Surrogate-model predictions

At the ML-r2SCAN+rVV10 level, Pd7Se4(110) (P21212) grown on MoGe2(001) (Pnma) shows an interfacial work of separation of 2.71 J m⁻².
According to ML-r2SCAN+rVV10, Mo(111) (Im-3m) grown on SmRh(111) (Pm-3m) has an interfacial work of separation of 4.07 J m⁻².
At the ML-r2SCAN+rVV10 level, Fm-3m Ag(100) on P63/mmc SrCuAs(10-10) (remark: this method failed a lab check: work of separation) shows an interfacial work of separation of 1.2 J m⁻².
At the ML-r2SCAN+rVV10 level, Ca(100) (Fm-3m) grown on Mo2B(211) (I4/mcm) shows an interfacial work of separation of 2.31 J m⁻².
According to ML-r2SCAN+rVV10, TiGe2(001) (Fddd) grown on Ga2O3(0001) (R-3c) (remark: this method failed a lab check: work of separation) has an interfacial work of separation of 1.55 J m⁻².
At the ML-r2SCAN+rVV10 level, MnIr(112) (P4/mmm) grown on PbO(100) (Pbcm) (remark: this method failed a lab check: work of separation) shows an interfacial work of separation of 0.98 J m⁻².
According to ML-r2SCAN+rVV10, Pm-3m Cu3Au(100) on I4/mmm K2MgH4(001) (remark: this method failed a lab check: work of separation) has an interfacial work of separation of 0.75 J m⁻².
At the ML-r2SCAN+rVV10 level, Pb(111) in contact with SrHfO3(001) (remark: this method failed a lab check: a work of adhesion's change between two substrates) shows an interfacial work of separation of 0.62 J m⁻².
At the ML-r2SCAN+rVV10 level, F-43m AlSb(110) on P63/mmc WSe2(0001) shows an interfacial work of separation of 0.21 J m⁻².
According to ML-r2SCAN+rVV10, LuMg(110) (Pm-3m) grown on PbSe(110) (Fm-3m) (remark: this method failed a lab check: work of separation) has an interfacial work of separation of 1.81 J m⁻².
According to ML-r2SCAN+rVV10, I4/mmm La2BiO2(101) on Fm-3m NbN(100) has an interfacial work of separation of 1.03 J m⁻².
At the ML-r2SCAN+rVV10 level, TlCl(110) (Pm-3m) grown on CaTe(100) (Fm-3m) shows an interfacial work of separation of 0.58 J m⁻².
According to ML-r2SCAN+rVV10, LaZn(100) (Pm-3m) grown on CaTiO3(010) (Pnma) (remark: this method failed a lab check: work of separation) has an interfacial work of separation of 2.97 J m⁻².
According to ML-r2SCAN+rVV10, SrGa4O7(110) (C2/c) grown on RbLaO2(10-14) (R-3m) has an interfacial work of separation of 1.47 J m⁻².
At the ML-r2SCAN+rVV10 level, V3Sb(110) (Pm-3n) grown on CaCrO4(101) (I41/amd) (remark: this method failed a lab check: work of separation) shows an interfacial work of separation of 2.9 J m⁻².
According to ML-r2SCAN+rVV10, Sr3As4(110) (Fdd2) grown on PbZrO3(001) (Pbam) has an interfacial work of separation of 1.04 J m⁻².
According to ML-r2SCAN+rVV10, P63/mcm Hf5Al3N(10-10) on P-6m2 TaN(10-11) has an interfacial work of separation of 3.85 J m⁻².
According to ML-r2SCAN+rVV10, NbSe3(001) (P21/m) grown on Li2Se(110) (Fm-3m) (remark: this method failed a lab check: work of separation) has an interfacial work of separation of 0.37 J m⁻².
At the ML-r2SCAN+rVV10 level, TiC(100) (Fm-3m) grown on CoF2(101) (P42/mnm) (remark: this method failed a lab check: work of separation) shows an interfacial work of separation of 1.13 J m⁻².
At the ML-r2SCAN+rVV10 level, Ag2F(10-10) (P-3m1) grown on HfTe2(0001) (P-3m1) shows an interfacial work of separation of 0.66 J m⁻².
At the ML-r2SCAN+rVV10 level, I41/amd Sn(100) on Cmcm SrSn(010) shows an interfacial work of separation of 0.92 J m⁻².
At the ML-r2SCAN+rVV10 level, Rh(100) (Fm-3m) grown on LaTaO4(001) (P21/c) (remark: this method failed a lab check: work of separation) shows an interfacial work of separation of 1.12 J m⁻².
According to ML-r2SCAN+rVV10, LiO(0001) (P63/mmc) grown on ZrS2(0001) (P-3m1) has an interfacial work of separation of 0.55 J m⁻².
At the ML-r2SCAN+rVV10 level, ZnS(10-10) (P63mc) [4H polytype] grown on BaH2(100) (Pnma) shows an interfacial work of separation of 1.03 J m⁻².
At the ML-r2SCAN+rVV10 level, CdS(11-20) (P63mc) grown on La2SiO5(100) (P21/c) shows an interfacial work of separation of 0.84 J m⁻².
According to ML-r2SCAN+rVV10, TiB(001) (Pnma) grown on AlN(0001)A (P63mc) (remark: this method failed a lab check: work of separation) has an interfacial work of separation of 3.32 J m⁻².
At the ML-r2SCAN+rVV10 level, NiSb2(010) (Pnnm) grown on HfO2(011) (Pbca) (remark: this method failed a lab check: work of separation) shows an interfacial work of separation of 0.7 J m⁻².
At the ML-r2SCAN+rVV10 level, PtSn(10-10) (P63/mmc) grown on Sr2Ru3O10(100) (C2/m) shows an interfacial work of separation of 1.6 J m⁻².
According to ML-r2SCAN+rVV10, CuSe2(001) (Pnnm) grown on ZrS2(0001) (P-3m1) (remark: this method failed a lab check: work of separation) has an interfacial work of separation of 0.29 J m⁻².
According to ML-r2SCAN+rVV10, Pd(001) on LiTaO3(11−20) (lithium niobate structure) (remark: this method failed a lab check: a work of adhesion's change between two substrates) has an interfacial work of separation of 1.12 J m⁻².
According to ML-r2SCAN+rVV10, ZnS(110) (F-43m) grown on KI(100) (Fm-3m) has an interfacial work of separation of 0.24 J m⁻².
According to ML-r2SCAN+rVV10, Sn(100) (I41/amd) grown on In4Se3(010) (Pnnm) (remark: this method failed a lab check: work of separation) has an interfacial work of separation of 0.32 J m⁻².